glassy S₆₁As₂₂Ba₁₇ was studied in ML-r2SCAN meta-GGA (remark: a learned potential made the glass), where its static dielectric constant ε0 equals 11.8.